Estimates, from a fitted model

For each compound: ML-estimated rigidity modulus [GPa]; ML-estimated Young's modulus E [gigapascals]
Ga2Al3Lu2 55, 136
Gd2CaAl2O7 109, 261
Rh4C3 77, 199
Ta4AlO1.2C1.8 121, 301
LaNi2P1.29Ge0.71 61, 162
CdSiNi2Sb2 39.6, 106
Ni2HfCdSb2 47.5, 123
Ba1.8Ni1.2La2B4O12 44.2, 114